Estimated by a model fitted to DFT

hexagonal Cd (0001)/β-Mo₂N (001)
functional: surrogate r²SCAN+rVV10
separation work: 1.83 J/m2

hexagonal Hf (101̄1)/cubic LaSe (100)
functional: surrogate r²SCAN+rVV10
separation work: 1.71 J/m2

P4/mmm TaRu(101) on C2/m Sc2Si2O7(010)
functional: surrogate r²SCAN+rVV10
remark: this method failed a lab check: work of separation
separation work: 1.79 J/m2

cubic LaRh₂ (110)/hexagonal Hf₅Si₃ (101̄0)
functional: surrogate r²SCAN+rVV10
separation work: 4.96 J/m2

cubic Nb₃Pt (110)/hexagonal CdSe (112̄0)
functional: surrogate r²SCAN+rVV10
remark: this method failed a lab check: work of separation
separation work: 2.22 J/m2

Ga(010) on BaO-ended BaSnO3(001) (cubic perovskite structure)
functional: surrogate r²SCAN+rVV10
remark: this method failed a lab check: a work of adhesion's change between two substrates
ideal work of separation (W_sep): 0.93 J/m2

cubic HfRu (100)/tetragonal Zr₅Te₄ (100)
functional: surrogate r²SCAN+rVV10
separation work: 2.73 J/m2

Pt (001)–MoN (0001) (δ-MoN type) interface
functional: surrogate r²SCAN+rVV10
remark: this method has passed no lab check, and failed one on pairs that react
ideal work of separation (W_sep): 3.16 J/m2

C49 ZrSi₂ (001)/cubic ScS (100)
functional: surrogate r²SCAN+rVV10
separation work: 1.72 J/m2

Ag(111) on CdF2(110) (fluorite structure)
functional: surrogate r²SCAN+rVV10
remark: this method failed a lab check: a work of adhesion's change between two substrates
ideal work of separation (W_sep): 0.91 J/m2

cubic YPt₃ (110)/rhombohedral Ti₅Al₂C₃ (0001)
functional: surrogate r²SCAN+rVV10
separation work: 5.35 J/m2

tetragonal Nb₅Si₃ (101)/hexagonal BaAg₅ (0001)
functional: surrogate r²SCAN+rVV10
separation work: 2.31 J/m2

tetragonal NbAs (001)/monoclinic TaSe₃ (001)
functional: surrogate r²SCAN+rVV10
separation work: 3.23 J/m2

Pm-3m LaMg(100) on Cmcm ScGe(010)
functional: surrogate r²SCAN+rVV10
separation work: 1.56 J/m2

V(110) on Nb2O5(100) (B-type pentoxide structure)
functional: surrogate r²SCAN+rVV10
remark: this method failed a lab check: a work of adhesion's change between two substrates
ideal work of separation (W_sep): 3.91 J/m2

L12 VIr₃ (111)/cubic Sc₃InN (111)
functional: surrogate r²SCAN+rVV10
separation work: 4.49 J/m2

Zr (0001)–La-ended La₂SiO₅ (010) (X1 oxyorthosilicate type) interface
functional: surrogate r²SCAN+rVV10
remark: this method failed a lab check: a work of adhesion's change between two substrates
ideal work of separation (W_sep): 1.89 J/m2

cubic Ca (100)/cubic SrTe (100)
functional: surrogate r²SCAN+rVV10
remark: this method failed a lab check: work of separation
separation work: 0.59 J/m2

I41/amd Sn(101) on P42/mnm TaO2(110)
functional: surrogate r²SCAN+rVV10
separation work: 1.06 J/m2

hexagonal V₂AlC (101̄0)/tetragonal SrGa₄ (101)
functional: surrogate r²SCAN+rVV10
separation work: 1.77 J/m2

orthorhombic SrSn (111)/CsCl-type NdCd (110)
functional: surrogate r²SCAN+rVV10
separation work: 1.52 J/m2